La₆P₂SeS₃ (C2/m) / ML-r2SCAN+rVV10 / predicted bandgap energy 0.00 eV
CuSiO₃ (Amm2), copper self-interstitial / ML-r2SCAN with HSE06 band edges (remark: further charges may be stable) / trap level E_t − E_v (0/+) 3.11 eV
YIn₀.₇₅Al₀.₂₅O₃/PbHfO₃ grown on LaScO₃(001) / an ML model of a dielectric-dependent hybrid+SOC (remark: this method failed a lab check) / CBO (second layer − the first layer) -1.12 eV
film of BeSe(110) [F4̄3m] on InGaN₂(100) [Pmc2₁] [wurtzite (11-20)] / ML-r2SCAN+rVV10 (remark: this method failed a lab check) / interface separation energy 1.07 J m⁻²
Ti₅Ir (Cmmm), (150) surface / ML-r2SCAN meta-GGA / work function Φ 3.55 eV
amorphous Si95La5 oxynitride with 15% N / an ML model of a learned potential / density ρ 2.59 g/cm³
CsWReO₇ (Cc), (010) surface / ML-r2SCAN+U+rVV10 / E_surf 0.46 J m⁻²
Ca₂AlVO₆ (R3), (21̄1̄3) surface / ML-r2SCAN meta-GGA / E_surf 1.12 J m⁻²
amorphous Ge11Te68In21 / ML-r2SCAN+rVV10 (remark: a learned potential made the glass) / density ρ 5.70 g/cm³
Ga₀.₆₈₇₅In₀.₃₁₂₅As/GaP₀.₈₇₅As₀.₁₂₅ grown on InSb(001) / ML-HSE06+SOC (remark: this method failed a lab check) / VBO (first layer − the second layer) 0.04 eV
C6H11O5N (P1), Ge on C's site / an ML model of the study of a defect (r2SCAN, against HSE06's band edges) (remark: further charges may be stable) / defect formation energy at mid-gap under the most favorable growth conditions 2.10 eV
glassy Al–B–Y–O–N (30.5 at.% Al, 8.2 at.% B, 6.8 at.% Y, 27.3 at.% O and 27.3 at.% N) / ML-r2SCAN with HSE06's shift (remark: a learned potential made the glass; this method failed a lab check) / predicted Tauc band gap 4.40 eV